Predictions of a model fitted to DFT for possibly hypothetical materials (not simulated directly).

At the ML-r²SCAN+rVV10 level, tetragonal NbTe4(100)/monoclinic Te2O5(10-1) (remark: this method failed a lab check) shows a work of separation W_sep of 0.7 J m⁻².
According to ML-r²SCAN+rVV10 with HSE06 band edges, R-3c InBO3(10-11) on P63/mmc MoTe2(0001) has a ΔEv (InBO3 relative to MoTe2) of -2.6 eV.
At the ML-r²SCAN+rVV10 with HSE06 band edges level, orthorhombic GeS(001) grown on orthorhombic Sr2In2O5(100) shows a ΔEv (GeS relative to Sr2In2O5) of 1.0 eV.
At the ML-DFT (PBEsol) level, Ca24Pt16Zn9 (R3m) shows a ΔEf of -0.7 eV per atom.
According to ML-r²SCAN with HSE06's shift, amorphous Hf0.55Si0.45OxNy (N/(N+O) = 0.56) (remark: a learned potential made the glass; this method failed a lab check) has a predicted Tauc optical gap of 3.7 eV.
At the ML-r²SCAN+rVV10 level, monoclinic KCu3O2 (Pm) shows a modulus of rigidity (G) of 11 GPa.
At the ML-r²SCAN+rVV10 level, cubic Pt(111)/monoclinic Bi2Se3O10(110) (remark: this method failed a lab check) shows a work of separation W_sep of 0.8 J m⁻².
According to ML-DFT (r2SCAN), the (11-22) surface of hexagonal Zn3SiSn2 (P6/mmm) has a γ_surf of 0.4 J m⁻².